A fitted model's guesses for real and hypothetical materials.

Within ML-DFT-HSE06, CaGe<sub>2</sub>O<sub>5</sub> (Pnma) is found to have a predicted energy band gap of 4.90 eV.
Within ML-HSE06+SOC, In<sub>0.125</sub>Al<sub>0.125</sub>Ga<sub>0.75</sub>As/ZnSe<sub>1−x</sub>Te<sub>x</sub> (x = 0.1875) on a (001) ZnTe substrate (remark: this method failed a lab check) is found to have an E<sub>v</sub>(In<sub>0.125</sub>Al<sub>0.125</sub>Ga<sub>0.75</sub>As) - E<sub>v</sub>(ZnSe<sub>0.8125</sub>Te<sub>0.1875</sub>) of 0.57 eV.
Within ML-r2SCAN+rVV10 with HSE06 band edges, the Pd(110)/BiOBr monolayer junction (remark: this method failed a lab check) is found to have an n-type barrier height of -0.22 eV.
NaTa0.5Sb0.5O3/SrSnO3 on BaSn0.25Ti0.75O3(001) was studied in an ML model of a dielectric-dependent hybrid+SOC (remark: this method failed a lab check), where its E<sub>v</sub>(NaTa<sub>0.5</sub>Sb<sub>0.5</sub>O<sub>3</sub>) - E<sub>v</sub>(SrSnO<sub>3</sub>) equals 0.21 eV.
Within ML-r2SCAN with HSE06's shift, amorphous As15In18O52Bi15 (remark: a learned potential made the glass; this method failed a lab check) is found to have a predicted Tauc optical gap of 2.51 eV.
Within ML-DFT-r2SCAN, the (100) facet of Cr<sub>26</sub>N<sub>27</sub>V (Fm-3m) is found to have a surface energy σ of 1.37 J/m^2.
Ag<sub>2</sub>AlBO<sub>4</sub> (P2<sub>1</sub>/c) was studied in ML-DFT-r2SCAN, where its predicted energy band gap equals 1.39 eV.
the HfPd<sub>3</sub>/GaSb(110) contact was studied in ML-r2SCAN with HSE06 band edges (remark: this method failed a lab check), where its n-type barrier height equals 0.36 eV.
Within ML-DFT-r2SCAN, HfMgS<sub>14</sub>SiY<sub>6</sub> (P3) (remark: without LO-TO splitting) is found to have a maximum zone-center phonon frequency (no LO-TO splitting) of 512 cm⁻¹.
a-Si-Y-O-N (cation ratio Si:Y = 82:18, N/(N+O) = 0.38) was studied in ML-DFT-r2SCAN (remark: a learned potential made the glass), where its energy of formation equals -2.28 eV per atom.
Within ML-DFT-r2SCAN, C<sub>2</sub>H<sub>8</sub>Co<sub>3</sub>O<sub>10</sub>S<sub>2</sub> (P2<sub>1</sub>/c) is found to have an orientation-averaged linear expansion coefficient α(300 K) of 15.2 ×10⁻⁶ K⁻¹.
Within ML-DFT-r2SCAN, the (21-32) facet of CaHf<sub>2</sub>P<sub>3</sub> (P-3m1) is found to have a surface energy σ of 0.97 J/m^2.
AgNbO<sub>3</sub>/Ba<sub>x</sub>Sr<sub>1−x</sub>TiO<sub>3</sub> (x = 0.5) on a (001) PbSnO<sub>3</sub> substrate was studied in an ML model of a dielectric-dependent hybrid+SOC (remark: this method failed a lab check), where its E<sub>v</sub>(AgNbO<sub>3</sub>) - E<sub>v</sub>(Ba<sub>0.5</sub>Sr<sub>0.5</sub>TiO<sub>3</sub>) equals 0.43 eV.
Cu<sub>6</sub>Fe<sub>3</sub>Pd<sub>2</sub> (P-1) was studied in ML-DFT-r2SCAN, where its formation energy per atom equals 0.01 eV per atom.
Within ML-r2SCAN+rVV10, the (110) facet of NaO<sub>4</sub>ScTi (Pmc2<sub>1</sub>) is found to have a valence band maximum below the vacuum level of 6.04 eV.
Within an ML model of a learned potential, amorphous Sb72Ti15Y13 oxide is found to have a mass density (ρ) of 4.54 g/cc.